* (01-12) Zn6In3Te4As3S2 surface in P3m1: ML-r2SCAN+rVV10 ionization energy 5.32 eV
* amorphous In44Ge38W18 oxide: ML-r²SCAN (remark: a learned potential made the glass) static dielectric constant 11.8
* (101) CaAgSb surface in P21/m, from the bulk band edges: ML-HSE ionization energy 2.91 eV
* CaRhAgH6 in F-43m: ML-r²SCAN predicted band gap 2.42 eV
* Na2AlGaH6 in P4mm: ML-r²SCAN electronic permittivity by r2SCAN 3.98
* amorphous Si97Ag3 oxynitride with 12% N: ML-HSE (remark: a learned potential made the glass) predicted gap with tail states 4.88 eV
* interface of In0.6875Al0.3125As0.9375Sb0.0625 with In0.625Ga0.375As0.5625Sb0.4375 (substrate: GaSb(001)): ML-HSE06 + SOC (remark: this method failed a lab check) hole barrier from the first layer into the second -0.33 eV
* TlSn7Te8 in Fm-3m: ML-r2SCAN+rVV10 bulk modulus 44.2 GPa
* AgMn on top of Al2O3: ML-r²SCAN (remark: a learned potential made the glass; this method failed a lab check) effective work function 4.06 eV
* amorphous Te78Co22 oxide: ML-r²SCAN (remark: a learned potential made the glass) static dielectric constant 20.7
* stack with a mixed oxide of vanadium (75%) and phosphorus (25%) between amorphous SiO2 and amorphous HfO2: ML-r²SCAN (remark: a learned potential made the glass; this method failed a lab check; the HfO2 is largely crystalline) threshold shift -0.303 V
* InAs(110) contacted by LaGe: ML-r²SCAN interface energy -0.60 J/m²